## cobalt(II) pyrovanadate (space group P1̄), O self-interstitial (Oᵢ)
ML-r²SCAN with HSE06 band edges results
remark: further charges may be stable
(+1/0) defect level above the top of the valence band: 1.1 eV

## HfWO₅ (space group Pnma)
ML-r²SCAN+rVV10 results
average electron effective mass: 0.9 m₀

## GdYSi₂O₂ (space group R3̄m), at 300 K
ML-r²SCAN+U results
κL (isotopically pure): 12 W/m-K

## CaF₂(111) on a BaAgP(0001) substrate
ML-r²SCAN+rVV10 with HSE06 band edges results
ΔEv (CaF₂ relative to BaAgP): -7.2 eV

## SiGe (Ge fraction 0.3125)/SiGe (Ge fraction 0.9375) heterojunction, pseudomorphic on Si(110)
ML-HSE06 + spin-orbit coupling results
remark: this method failed a lab check
ΔEv (Si₀.₆₈₇₅Ge₀.₃₁₂₅ relative to Si₀.₀₆₂₅Ge₀.₉₃₇₅): -0.7 eV

## Ni₃Hf deposited on a-Al₂O₃
ML-DFT (r2SCAN) results
remark: a learned potential made the glass
work per unit area to separate the interface without relaxation: 2.1 J/m^2

## MnPtAl(201̄) (space group Cm)
ML-DFT (r2SCAN) results
E_surf: 1.5 J/m^2

## Pa-3 RuS2(100) on Imma Zn2SnO4(010) [spinel (110)]
ML-r²SCAN+rVV10 with HSE06 band edges results
ΔEv (RuS₂ relative to Zn₂SnO₄): 0.7 eV

## ordered K₀.₅Na₁.₅LaTcAs₄ (space group Pmn2₁)
ML-DFT (r2SCAN) results
average electron effective mass: 1.4 m₀

## Ca₃As₄N₂O₁₈ (space group P1̄)
ML-DFT (r2SCAN) results
B0: 50 GPa

## cubic CdSe(100) on a SrMg₂Bi₂(0001) substrate
ML-r²SCAN+rVV10 with HSE06 band edges results
ΔEv (CdSe relative to SrMg₂Bi₂): -1.6 eV

## InGaSb (In fraction 0.5)/InAs₀.₁₂₅P₀.₅₆₂₅Sb₀.₃₁₂₅ heterojunction, pseudomorphic on In₀.₂₅Al₀.₇₅Sb(001)
ML-HSE06 + spin-orbit coupling results
remark: this method failed a lab check
ΔEv (In₀.₅Ga₀.₅Sb relative to InAs₀.₁₂₅P₀.₅₆₂₅Sb₀.₃₁₂₅): 0.4 eV